Machine-learning estimates, not calculations

ML-predicted HSE06 hybrid DFT predicts that the O_i-B_Hf complex in baddeleyite-type hafnium oxide has a binding energy (energy released on pairing) for B_Hf (q = 0) + O_i (q = +1) ⇌ (B_Hf-O_i) (q = +1) of 1.86 eV.

ML-HSE06 hybrid DFT predicts that the Cl_i-Zn_C complex in 4H-silicon carbide (P6_3mc) has a binding energy (energy released on pairing) for Zn_C (q = -2) + Cl_i (q = +1) ⇌ (Zn_C-Cl_i) (q = -1) of 1.78 eV.